amorphous B51Si36Al13 oxide; ML-r²SCAN (remark: a learned potential made the glass); static dielectric constant ε0: 3.85
amorphous Ga8Se69Te23; ML-r²SCAN (remark: a learned potential made the glass); static dielectric constant ε0: 16.6
a-Si₀.₃₉Al₀.₃₂Lu₀.₂₉O₀.₉₉₄N₀.₄₆₈; ML-r²SCAN (remark: a learned potential made the glass); static dielectric constant ε0: 10.2
amorphous In61Zn23Sn11Zr5 oxide; ML-r²SCAN (remark: a learned potential made the glass); static dielectric constant ε0: 16.1
amorphous Bi56Y32Ba12 oxide; ML-r²SCAN (remark: a learned potential made the glass); static dielectric constant ε0: 19.1
amorphous Si46Ca31Al23 oxynitride with 59% N; ML-r²SCAN (remark: a learned potential made the glass); static dielectric constant ε0: 10.6
a-Sb₃₇Ge₁₈Se₂₅Te₂₀; ML-r²SCAN (remark: a learned potential made the glass); static dielectric constant ε0: 33.2
amorphous 60.9HfO₂-14.9Al₂O₃-24.1SiO₂ (mol%); ML-r²SCAN (remark: a learned potential made the glass); static dielectric constant ε0: 12.4
amorphous Ti76Al24 oxide; ML-r²SCAN (remark: a learned potential made the glass); static dielectric constant ε0: 24.3
Fe₃₉Ti₃₂Si₂₉ amorphous alloy (2.035 g/cm3); ML-r²SCAN (remark: a learned potential made the glass); static dielectric constant ε0: 16.7
a-S₂₄Ge₂₀Se₄₁Te₁₅; ML-r²SCAN (remark: a learned potential made the glass); static dielectric constant ε0: 8.9
amorphous 46HfO₂-37.4SrO-7Al₂O₃-9.6SiO₂ (mol%); ML-r²SCAN (remark: a learned potential made the glass); static dielectric constant ε0: 13.3
amorphous 73SiO₂-14.6MgO-6.7B₂O₃-5.6Al₂O₃ (mol%); ML-r²SCAN (remark: a learned potential made the glass); static dielectric constant ε0: 4.72
a-In₁₇Sb₅Se₇₈; ML-r²SCAN (remark: a learned potential made the glass); static dielectric constant ε0: 16.6
amorphous 50Nb₂O₅-34.9Al₂O₃-11.3SiO₂-3.8La₂O₃ (mol%); ML-r²SCAN (remark: a learned potential made the glass); static dielectric constant ε0: 14.8
a-Si₁₅Sb₁₀Te₇₅; ML-r²SCAN (remark: a learned potential made the glass); static dielectric constant ε0: 23.2
amorphous Ge76Ag24 oxide; ML-r²SCAN (remark: a learned potential made the glass); static dielectric constant ε0: 9.2
amorphous Zr52Ti48 oxide; ML-r²SCAN (remark: a learned potential made the glass); static dielectric constant ε0: 26.6
amorphous C77Lu12La7Ta4 oxide; ML-r²SCAN (remark: a learned potential made the glass); static dielectric constant ε0: 7.32
a-Ge₁₅Se₅₄Zn₃₁; ML-r²SCAN (remark: a learned potential made the glass); static dielectric constant ε0: 11.5
a-Si₀.₆₇Ca₀.₃₃O₁.₂₉₉N₀.₂₄₇; ML-r²SCAN (remark: a learned potential made the glass); static dielectric constant ε0: 7.9
amorphous 45.6B₂O₃-29.8La₂O₃-24.6TiO₂ (mol%); ML-r²SCAN (remark: a learned potential made the glass); static dielectric constant ε0: 13.8
amorphous 59.2ZrO₂-25.4Y₂O₃-15.5Ta₂O₅ (mol%); ML-r²SCAN (remark: a learned potential made the glass); static dielectric constant ε0: 21.6
amorphous Si65Nb35 oxynitride with 13% N; ML-r²SCAN (remark: a learned potential made the glass); static dielectric constant ε0: 8.1